{"formula": "Li2CdSiS4", "sg": "Pmn21, #31", "xc": "ML-r²SCAN", "vibrational Helmholtz energy A_vib at 600 K [meV atom⁻¹]": -96}
{"formula": "Ca8Mo8S3O21", "sg": "P-3, #147", "xc": "ML-r2SCAN+U", "vibrational Helmholtz energy A_vib at 600 K [meV atom⁻¹]": -54}
{"formula": "BaSrNa2P2", "sg": "P-3m1, #164", "xc": "ML-r2SCAN+rVV10", "vibrational Helmholtz energy A_vib at 600 K [meV atom⁻¹]": -176}
{"formula": "Fe2ZnSnS4", "sg": "Pmn21, #31", "xc": "ML-r²SCAN", "vibrational Helmholtz energy A_vib at 600 K [meV atom⁻¹]": -142}
{"formula": "CuYSe2", "sg": "R3m, #160", "xc": "ML-r²SCAN", "vibrational Helmholtz energy A_vib at 600 K [meV atom⁻¹]": -187}
{"formula": "Sr2LaSbO6", "sg": "Cc, #9", "xc": "ML-r²SCAN", "vibrational Helmholtz energy A_vib at 600 K [meV atom⁻¹]": -83}
{"formula": "BaCoNbO5", "sg": "Cccm", "xc": "ML-r2SCAN+U", "vibrational Helmholtz energy A_vib at 600 K [meV atom⁻¹]": -64}
{"formula": "Mg2Si3O8", "sg": "C2/m, #12", "xc": "ML-r2SCAN+U", "vibrational Helmholtz energy A_vib at 600 K [meV atom⁻¹]": 29}
{"formula": "C10H10N2O4", "sg": "P-1", "xc": "ML-r2SCAN+rVV10", "vibrational Helmholtz energy A_vib at 600 K [meV atom⁻¹]": 141}
{"formula": "CsK3Li12Si4O16", "sg": "I4/m, #87", "xc": "ML-r²SCAN", "vibrational Helmholtz energy A_vib at 600 K [meV atom⁻¹]": -23}
{"formula": "Sc2Sn3Ge4O15", "sg": "Cm, #8", "xc": "ML-r2SCAN+rVV10", "vibrational Helmholtz energy A_vib at 600 K [meV atom⁻¹]": -44}
{"formula": "TmTi2", "sg": "Imma, #74", "xc": "ML-r²SCAN", "vibrational Helmholtz energy A_vib at 600 K [meV atom⁻¹]": -173}